Surrogate-model predictions

| Crystal | Symmetry | System | Theory | Remark | Result |
|---|---|---|---|---|---|
| monoclinic HfO2 | P21/c | In_Hf-Hf_i pair | ML-predicted HSE06 | - | binding energy (positive if they attract) (In_Hf(-1) + Hf_i(-1) → In_Hf–Hf_i(-2)) 0.7 eV |
| 2H-MoS2 | P63/mmc | Na on Mo's site next to interstitial vanadium (V, which isn't a vacancy) | ML-HSE | - | binding energy Eb (EF = Ev + Eg/2, energy released on pairing) 2.49 eV |
| diamond cubic Si | Fd-3m | Se on Si's site next to interstitial vanadium (V, which isn't a vacancy) | surrogate HSE06 hybrid DFT | - | complex binding energy (Se_Si× + vanadium_i× ⇌ (Se_Si-vanadium_i)×, positive = bound) 1.23 eV |
| wurtzite GaN | - | single W atom replacing Ga next to the Sc_Ga substitutional defect | ML-estimated HSE06 | - | pair binding energy for a Fermi level at the valence band's top 0.08 eV |
| zinc-blende GaAs | F-43m | O replacing an As atom next to a Cu interstitial | ML-predicted HSE06 | shallow levels aren't counted | CBM-referenced depth of ε(+2/0) 0.92 eV |
| α-quartz SiO2 | P3221 | first-neighbour pair formed by substitutional Zn on the Si site and Ba occupying one Si site | ML-HSE06 | shallow levels aren't counted | ε(-1/-2) above the valence band maximum 3.38 eV |
| monoclinic ZrO2 | - | In_Zr substitution paired with a H_i interstitial | ML-estimated HSE06 | - | energy lowering upon pairing, In_Zr(-1) + H_i(-1) → In_Zr–H_i(-2) -0.08 eV |
| cubic Sc2O3 | Ia-3 | nearest-neighbor pair of Ta in place of one Sc atom and Fe on the Sc site | ML-HSE06 | shallow levels aren't counted | -1/-2 level relative to the VBM 5.36 eV |
| c-BAs | - | Li_B-Ni_B pair | ML-estimated HSE06 | shallow levels aren't counted | transition level above valence band (-1/-2) 1.15 eV |
| tetragonal SrTiO3 | I4/mcm | Al_Ti-Cl_i complex | estimated HSE06 | shallow levels aren't counted | E(0/-1) − E_VBM 1.74 eV |
| bulk hexagonal BN | - | K-on-B substitution paired with interstitial H at nearest-neighbour distance | surrogate HSE06 | - | binding energy (attraction positive) for K_B(-1) + H_i(+1) → K_B–H_i(0) 3.99 eV |
| wurtzite AlN | - | Mn on Al's site next to P on N's site | ML-estimated HSE06 | shallow levels aren't counted | transition level above valence band (+2/+1) 1.01 eV |
| zinc-blende GaSb | - | one Co atom in an interstitial position next to the Sb vacancy | estimated HSE06 | - | binding energy with the Fermi level at mid-gap 1.08 eV |
| bulk 2H-WSe2 | - | nearest-neighbor pair of an O atom at an interstitial site and a Mg atom occupying a W site | surrogate HSE06 | - | charge-conserving binding energy for Mg_W(-1) + O_i(0) → Mg_W–O_i(-1) 0.75 eV |
| wurtzite ZnO | - | I(i) [+3] | ML-estimated r2SCAN | - | hopping barrier for long-range diffusion 1.08 eV |
| bixbyite Y2O3 | - | single Cl interstitial immediately neighbouring an interstitial C atom | surrogate HSE06 | shallow levels aren't counted | +1/0 level relative to the VBM 3.07 eV |
| SiGe | - | Co interstitial in charge state 0, ordered zinc-blende | surrogate r2SCAN | - | hopping barrier for long-range diffusion 0.42 eV |
| ZB InP | - | nearest-neighbor pair of interstitial F and Mo at an In site | ML-HSE06 | - | energy lowering upon pairing, Mo_In(+1) + F_i(-1) → Mo_In–F_i(0) 0.57 eV |
| zinc-blende ZnSe | - | S on Se's site next to interstitial Cl | estimated HSE06 | shallow levels aren't counted | +1/0 charge-state transition energy above the VBM 0.76 eV |
| 3C-SiC | - | Mn in interstitial configuration [0] | surrogate HSE06 | - | migration barrier 2.41 eV |
| fcc Rh | - | Br(Rh) diffusing via V(Rh) | ML-predicted r2SCAN | - | migration barrier 1.46 eV |
| rutile SnO2 | - | nearest-neighbor pair of Mg substituting for Sn and Cl on the O site | estimated HSE06 | shallow levels aren't counted | transition level above valence band (+1/0) 0.7 eV |
| HfSiO4 | I41/amd | vacancy-mediated P diffusion, zircon-type, on O's site, paired with a vacancy of O, charge -1 | estimated r2SCAN | - | migration barrier 4.04 eV |
| alpha-SnO | P4/nmm | nearest-neighbour pair of the Mg-on-Sn substitution and substitutional C on the O site | ML-predicted HSE06 | - | energy gain upon C_O(+4) + Mg_Sn(0) → C_O–Mg_Sn(+4) 2.15 eV |